## Sc6Tl5Bi4 in Fmmm
ML-r2SCAN+rVV10 results
ε<sub>2</sub> at 0.5 eV excluding the intraband (Drude) term: 57

## Er<sub>8</sub>O<sub>18</sub>Rb<sub>6</sub> in P-1, triclinic
ML-r2SCAN shifted to the HSE06 gap results
Abbe number V<sub>d</sub>: 46.1

## Ga<sub>4</sub>La<sub>3</sub>W in C2/m, monoclinic
ML-DFT (r2SCAN) results
CIE L*: 77.6

## CuMgPd<sub>2</sub> in I4/mmm, tetragonal
ML-DFT (r2SCAN) results
ε<sub>2</sub> at 1 eV excluding the intraband (Drude) term: 24.4

## Ag<sub>3</sub>Hf<sub>3</sub>Ni<sub>2</sub> in P-62m, hexagonal
ML-DFT (r2SCAN) results
mean sound velocity v<sub>m</sub>: 2.45 km/s

## Sc6YAu in Pm-3
ML-DFT (r2SCAN) results
ε<sub>2</sub> at 1.25 eV excluding the intraband (Drude) term: 31.3

## MgTe<sub>2</sub>Zn in I-42d, tetragonal, N replacing Te (N<sub>Te</sub>), in the growth environment that most promotes this defect
ML-r2SCAN+rVV10 with HSE06 band edges results
remark: further charges may be stable
energy of formation for net charge 0 with the electron chemical potential at the VBM: 2.71 eV

## O<sub>6</sub>RhSr<sub>2</sub>Ta in P2<sub>1</sub>/c, monoclinic
ML-DFT (r2SCAN) results
mass density: 7.40 g/cc

## Ge<sub>10</sub>Mo<sub>6</sub>Pt<sub>3</sub>Rh<sub>3</sub>Sc<sub>3</sub> in I-4m2, tetragonal
ML-DFT (r2SCAN) results
spin-orbit-corrected cohesive energy E<sub>coh</sub>: 5.17 eV/atom

## Ti4SiNiAs2N in Imm2
ML-DFT (r2SCAN) results
Pugh's ductility index (B/G): 1.76

## AsCuNi in P4/nmm, tetragonal
ML-DFT (r2SCAN) results
plasmonic FOM (−Re ε/Im ε) at 633 nm: 0.19

## Ca5YAg6 in Immm
ML-DFT (r2SCAN) results
reflectance at the dip: 48.2 %

## Au<sub>4</sub>CuTa in F-43m, cubic
ML-DFT (r2SCAN) results
ρλ: 20.3 ×10⁻¹⁶ Ω m²

## Ag<sub>8</sub>Mg<sub>2</sub>Sn in Imm2, orthorhombic
ML-DFT (r2SCAN) results
minimum plasma frequency: 5.56 eV

## B<sub>6</sub>ScSiTi<sub>3</sub> in P6/mmm, hexagonal
ML-DFT (r2SCAN) results
RMS Fermi velocity: 4.81 ×10⁵ m/s

## Au<sub>6</sub>Ga<sub>8</sub>Mg in R-3, rhombohedral
ML-DFT (r2SCAN) results
mass density: 10.5 g/cc